Approximate values from a learned model for real and hypothetical materials:

Calculations on Ba₅Bi₈Mn₄O₂₁ [C2/m, monoclinic] with ML-r2SCAN+U yield a density of states effective mass for electrons of 0.81 m0.
Calculations on Bi2Fe2Ga2O9 [Pbam] with ML-r2SCAN+U yield a density of states effective mass for electrons of 8.2 m0.
With ML-r2SCAN+U, we obtain for Mn₂MoSnO₆ [R3, rhombohedral] a density of states effective mass for electrons of 2.59 m0.
With ML-r2SCAN+rVV10, we obtain for FrRbSe₂ [P6̄2m, hexagonal] a density of states effective mass for electrons of 0.69 m0.
With ML-r2SCAN, we obtain for K₃Na(SeO₄)₂ [P2₁/m, monoclinic] a density of states effective mass for electrons of 0.57 m0.
With ML-r2SCAN+U, we obtain for Bi2NiO4 [I4/mmm] a density of states effective mass for electrons of 0.55 m0.
Calculations on AgRhSe₂ [C2/m, monoclinic] with ML-r2SCAN yield a density of states effective mass for electrons of 0.69 m0.
Calculations on Cd₂GaAsO₆ [C2/m, monoclinic] with ML-r2SCAN yield a density of states effective mass for electrons of 0.219 m0.
With ML-r2SCAN+rVV10, we obtain for C15H16N2O2 [P-1] a density of states effective mass for electrons of 6.5 m0.
With ML-r2SCAN+rVV10, we obtain for NH₄Li(H₂PO₄)₂ [P2₁/c, monoclinic] a density of states effective mass for electrons of 0.55 m0.
With ML-r2SCAN+rVV10, we obtain for K₂PbUTe₄ [P2/m, monoclinic] a density of states effective mass for electrons of 6.1 m0.
Calculations on In₂Ag₂Mo₃WO₁₆ [Cm, monoclinic] with ML-r2SCAN yield a density of states effective mass for electrons of 5.5 m0.
With ML-r2SCAN+rVV10, we obtain for Bi2MgTe4 [R-3m] a density of states effective mass for electrons of 0.37 m0.
Calculations on Fe₃TiV₂(SeO₄)₆ [P1, triclinic] with ML-r2SCAN+U yield a density of states effective mass for electrons of 10.4 m0.
Calculations on Sr3Sc2O6 [I4/mmm] with ML-r2SCAN yield a density of states effective mass for electrons of 1.39 m0.
With ML-r2SCAN+rVV10, we obtain for Rb₂Y₂PaSe₆ [C2/m, monoclinic] a density of states effective mass for electrons of 2.18 m0.
With ML-r2SCAN+rVV10, we obtain for Rb₃LiGa₂Cl₂F₈ [P2₁, monoclinic] a density of states effective mass for electrons of 0.58 m0.
Calculations on Sr3Ti2O7 [Cmcm] with ML-r2SCAN yield a density of states effective mass for electrons of 1.57 m0.
Calculations on CuHNbO₄ [R3̄, rhombohedral] with ML-r2SCAN yield a density of states effective mass for electrons of 14.2 m0.
With ML-r2SCAN+rVV10, we obtain for Mg3GeI8 [R-3m] a density of states effective mass for electrons of 1.23 m0.
Calculations on K₂BaCu₂O₃ [Amm2, orthorhombic] with ML-r2SCAN+U yield a density of states effective mass for electrons of 1.15 m0.
With ML-r2SCAN, we obtain for Mg4OsH6 [R-3c] a density of states effective mass for electrons of 1.53 m0.
With ML-r2SCAN+rVV10, we obtain for BaCrAgSeS₂ [Cmcm, orthorhombic] a density of states effective mass for electrons of 2.45 m0.
Calculations on NaHgRhF₆ [P3̄m1, trigonal] with ML-r2SCAN yield a density of states effective mass for electrons of 1.47 m0.